Surrogate-model predictions

ML-estimated r²SCAN+rVV10 predicts that C2/c Cu6Sn5(100) on top of R-3m RbLuO2(10-14) (remark: this method failed a lab check: work of separation) has a work of separation of 0.79 J m-2. ML-estimated r²SCAN+rVV10 gives Fm-3m Co(100) on top of Fm-3m Cs2TeBr6(111) (remark: this method failed a lab check: work of separation) a work of separation of 0.9 J m-2. ML-estimated r²SCAN+rVV10 gives Pm-3m NiAl(111) on top of Pnma Co2Si(101) a work of separation of 4.31 J m-2. ML-estimated r²SCAN+rVV10 predicts that Imm2 Cu2GeTe3(101) on top of Fd-3m YIr2(100) has a work of separation of 2.79 J m-2. ML-estimated r²SCAN+rVV10 gives R-3c Al2O3(0001) on top of P-3m1 Nd2O2S(0001) a work of separation of 1.9 J m-2. ML-estimated r²SCAN+rVV10 gives Pm-3n Nb3Au(100) on C2/c Cu6Sn5(001) a work of separation of 3.27 J m-2. ML-estimated r²SCAN+rVV10 gives F-43m ZnS(110) on top of Fm-3m BaTe(100) a work of separation of 0.38 J m-2. ML-estimated r²SCAN+rVV10 gives Pm-3m BaNbO3(100) on top of P63/mmc Pt2B(0001) a work of separation of 2.37 J m-2. ML-estimated r²SCAN+rVV10 gives P6/mmm ThNi2(10-11) on top of P-421c Pd4S(001) a work of separation of 3.83 J m-2. ML-estimated r²SCAN+rVV10 predicts that P4/mmm PdHg(110) on top of Pm-3m ScRh3(110) has a work of separation of 2.75 J m-2. ML-estimated r²SCAN+rVV10 predicts that P63/mmc NiSb(0001) on top of Pnma PtSi(011) has a work of separation of 3.1 J m-2. ML-estimated r²SCAN+rVV10 gives F-43m GaP(110) on top of P21/m HfSe3(001) a work of separation of 0.35 J m-2. ML-estimated r²SCAN+rVV10 gives Pm-3m Ti3AlC(100) on Fd-3m LuRh2(100) a work of separation of 3.95 J m-2. ML-estimated r²SCAN+rVV10 gives Cmcm NiB(010) on top of P-3m1 SrMg2As2(0001) (remark: this method failed a lab check: work of separation) a work of separation of 1.25 J m-2. ML-estimated r²SCAN+rVV10 gives Imm2 Cu2SnTe3(121) on top of Fm-3m BaF2(110) (remark: this method failed a lab check: work of separation) a work of separation of 0.4 J m-2. ML-estimated r²SCAN+rVV10 predicts that Pnma Ru2Si(010) on top of Fm-3m SrF2(110) (remark: this method failed a lab check: work of separation) has a work of separation of 0.63 J m-2.